Q: What does ML-r2SCAN meta-GGA give for orthorhombic Ca2Mg3CoIr3 (Cmme)?
A: The elastic stiffness C11 is 142 GPa.

Q: What does ML-r2SCAN meta-GGA give for rhombohedral Hf3CaZn8 (R3m)?
A: The elastic stiffness C11 is 193 GPa.